Estimates, from a fitted model

For each compound: ML-estimated fundamental gap [eV]; ML-estimated highest Raman-active frequency [cm-1]; ML-estimated thermal conductivity [W m⁻¹ K⁻¹]; ML-estimated volume per atom [Å³ per atom]; ML-estimated elastic modulus [gigapascals]
CuZnMo3O8 = 1.13, 809, 3.98, 10.8, 170
Tb2NCl3 (No. 72) = 3.67, 456, 1.55, 22, 63
Gd0.6Nd1.4SO2 = 4.30, 458, 4.75, 17.9, 150
barium lanthanum aluminum selenide (BaLaAlSe4) = 2.92, 356, 0.81, 29, 52
tin gallium neodymium oxide (SnGaNdO4) = 3.08, 705, 1.95, 14.8, 110
SnTe0.7Se0.3 = 0.22, 63.2, 1.56, 30, 59
erbium lutetium vanadium oxide (Er0.85Lu0.15VO4) (No. 141) = 3.71, 899, 6.8, 13.1, 140
Co(GeP)3 = 0.87, 395, 5.4, 16.8, 170
BaBe3Al2Cd12Te19 = 1.89, 446, 0.90, 31, 43
NaCoO1.97S0.03 = 1.86, 619, 9.7, 9.6, 230
RbSi3Ag8S15Ga3 = 2.90, 545, 0.398, 22, 51
tantalum chloride (Ta3Cl8) = 1.24, 420, 2.42, 23, 41
Sr2NiB2O6 = 4.15, 1293, 3.15, 11.4, 130
TlSBr0.7Cl0.3 = 2.20, 402, 0.456, 29, 23
Cs2C1.8Gd0.2Br3I3 = 2.21, 683, 0.50, 39, 11
mercury nickel sulfide (HgNiS2) = 1.03, 367, 2.23, 18.5, 57